These calculated values have been blurred a little, so none is exact.

The work of separation obtained with approximate r2SCAN+rVV10 for P6₃/mmc Ti(10-11) grown on I-42d CdSiAs₂(110) (remark: this method failed a lab check: work of separation) is about 3.7 J/m².
For the binding energy (positive if they attract) (between neutral defects) of tin substituting for hafnium complexed with tungsten substituting for hafnium in monoclinic hafnium oxide, approximate HSE06 yields about 0.1 eV.
At the approximate PBE0 level, the binding energy (positive if they attract) (In_Hf(-1) + N_O(+4) → In_Hf–N_O(+3)) for indium substituting for hafnium complexed with nitrogen substituting for oxygen in monoclinic hafnium oxide (P2₁/c, monoclinic) is 1.38 eV.
[approximate PBE0] The transition level above valence band (-2/-3) for carbon substituting for silicon complexed with titanium substituting for silicon in beta-silicon nitride is about 4.68 eV.
For interstitial helium (Heᵢ) diffusion in garnet YAG (charge state 0), the migration barrier (along [1 -1 1]) at the approximate HSE06 level of theory is about 0.8 eV.
With the approximate r2SCAN+rVV10 with HSE06 band edges functional, the valence offset (film less substrate) for the C2/m Lu₂Si₂O₇(010)/Pnma ThS₂(001) heterointerface works out to -2.61 eV.
Applied to O as an interstitial at the interface of Si0.5Ge0.5 on Si(001) (1.69×10¹⁴ per cm²) (remark: the alloy is an ordered stand-in), approximate HSE06 gives the partition energy (inside Si0.5Ge0.5 less inside Si) as -0.1 eV.
Note that the approximate HSE06 metastable transition level below conduction band (0/-1) for boron substituting for carbon complexed with the fluorine interstitial in 4H-silicon carbide is about 0.1 eV.
Based on approximate r2SCAN (VASP, unrelaxed), the segregation energy from the bulk for the P-on-Si defect in atomic layer 4 (site 1, next to 4 Si atoms) of the Si/amorphous Ti₀.₃₃Si₀.₆₇ junction, sample 1 is estimated at -0.4 eV.
Approximate r2SCAN lowest energy found relative to the nearest pair (charge +3, 3.23 Å apart) for In on Ga's site next to a vacancy of N in wurtzite GaN (P63mc): 0.04 eV.
Next is sulfur substituting for nitrogen complexed with zinc substituting for aluminum in wurtzite aluminum nitride (P6₃mc, hexagonal), where approximate HSE06 puts the binding energy (positive if they attract) (between neutral defects) at about 5.2 eV.
Modelling the Si-on-Al or Si-on-Ga substitutional defect at the interface of Al₀.₂₅Ga₀.₇₅As on (001) GaAs (at a coverage of 0.78 × 10¹⁴ atoms cm⁻²) with approximate r2SCAN, one finds that the segregation energy (from the interior of Al0.25Ga0.75As) is about -0.03 eV.
For the free energy of segregation to grain boundaries of a solid solution of rhenium in tungsten at a temperature of 400 K, approximate r2SCAN yields -0.68 eV.
[approximate r2SCAN] The top of the highest hop in which the guest moves for diffusion of the P_Ge-Va_Ge complex in diamond-cubic germanium (charge state -2, unpaired electrons: 1) (remark: At the lowest form or the saddle a carrier is only weakly bound, and spreads over much of the supercell) is about 1.01 eV.
Going by approximate r2SCAN, the binding energy (positive if they attract) (N_S(0) + v_S(0) → N_S–v_S(0)) for nitrogen substituting for sulfur complexed with a vacant sulfur site in molybdenite (molybdenum disulfide) (P6₃/mmc, hexagonal) should be about 1.0 eV.
In this work, the transition level above valence band (0/-2) for silicon substituting for hafnium complexed with silicon substituting for hafnium in HZO (HfZrO₄) (Pc, monoclinic, alloy with ordered site occupancy) (remark: some electrons of Si_Hf–Si_Hf(-2) may be the host's own) at the approximate HSE06 level is about 4.5 eV.
The electron barrier from the first layer into the second for the junction between β-AlₓIn₁₋ₓGaO₃ (x = 0.75) and β-Al₁.₂₅In₀.₂₅Ga₀.₅O₃, strained to β-Ga₂O₃ (001), according to approximate dielectric-dependent hybrid+SOC, is 0.37 eV.
Next is interstitial manganese (Mnᵢ) diffusion in monoclinic hafnium oxide (charge state +2, unpaired electrons: 3) (remark: If the spin changes on the way, to 5 unpaired electrons, the barrier in r2SCAN could be as low as 2.97 eV; If the spin changes on the way, to 5 unpaired electrons, the barrier in HSE06 could be as low as 2.69 eV), where approximate HSE06 puts the migration barrier (along [1 0 1]) at 3.8 eV.
